formula & theory & barrier height Φ$_{Bn}$ [eV] \\
\hline
Zn (0001)/NaF (001) (rock salt structure) stack & ML-r2SCAN+rVV10 with HSE06 band edges & 3.72 \\
CuPd (110)/SnO$_{2}$ (101) (rutile structure) stack & ML-r2SCAN+rVV10 with HSE06 band edges & 0.17 \\
Bi(0001) on Ta2O5(100) (B-type pentoxide structure) & ML-r2SCAN+rVV10 with HSE06 band edges & 0.51 \\
Tl (0001)/LiYF$_{4}$ (101) (scheelite structure) stack & ML-r2SCAN+rVV10 with HSE06 band edges & 3.47 \\
CuAu (101)/La$_{2}$SiO$_{5}$ (100) (X1 oxyorthosilicate structure) stack & ML-r2SCAN+rVV10 with HSE06 band edges & 3.19 \\
Au (111)/SrHfO$_{3}$ (001) (orthorhombic perovskite structure) stack & ML-r2SCAN+rVV10 with HSE06 band edges & 2.86 \\
RuAl (110)/Sr-terminated SrSnO$_{3}$ (010) (orthorhombic perovskite structure) stack & ML-r2SCAN+rVV10 with HSE06 band edges & 0.20 \\
Sc (0001)/CaMoO$_{4}$ (112) (scheelite structure) stack & ML-r2SCAN+rVV10 with HSE06 band edges & 0.57 \\
Re (0001)/BeO (11−20) (wurtzite structure) stack & ML-r2SCAN+rVV10 with HSE06 band edges & 5.18 \\
K (110)/ZnTiO$_{3}$ (10−14) (ilmenite structure) stack & ML-r2SCAN+rVV10 with HSE06 band edges & 0.57 \\
CuZn(110) on CaMoO4(001) (scheelite structure) & ML-r2SCAN+rVV10 with HSE06 band edges & 0.60 \\
Rh (111)/Li$_{3}$PO$_{4}$ (010) (lithiophosphate structure) stack & ML-r2SCAN+rVV10 with HSE06 band edges & 4.51 \\